* hexagonal HfSn<sub>8</sub>PtPb<sub>8</sub>O<sub>26</sub> (P6<sub>2</sub>22, No. 180): ML-G0W0 with spin-orbit coupling estimated electronic band gap 2.71 eV